* crystalline NiW–a-ZrO$_{2}$ interface: ML-r2SCAN (remark: a learned potential made the glass) unrelaxed work of separation 3.09 J/m²